Surrogate-model predictions

cubic zirconia(110) grown on scandium phosphate (110) by ML-predicted r²SCAN+rVV10 → work of separation 1.6 J m⁻²
Fm-3m Pd(100) on P4/nmm SmSF(001) by ML-predicted r²SCAN+rVV10 (remark: this method failed a lab check: work of separation) → work of separation 2 J m⁻²
aluminum(001)/ditungsten carbide (111) interface by ML-predicted r²SCAN+rVV10 (remark: this method has passed no lab check, and failed one on pairs that react) → work of separation 3.2 J m⁻²
lead sulfide (100) grown on indium oxyfluoride (101) by ML-predicted r²SCAN+rVV10 → work of separation 0.5 J m⁻²
CaSnF6(01-12) grown on calcium cyanamide (11-20) by ML-predicted r²SCAN+rVV10 → work of separation 1 J m⁻²
ruthenium dioxide (100) grown on Co2MnSn(100) by ML-predicted r²SCAN+rVV10 → work of separation 3.5 J m⁻²
technetium(10-10) grown on dititanium nitride (111) by ML-predicted r²SCAN+rVV10 → work of separation 4.8 J m⁻²
HgIn(10-14) grown on silicon carbide (110) (F-43m) by ML-predicted r²SCAN+rVV10 (remark: this method failed a lab check: work of separation) → work of separation 1.7 J m⁻²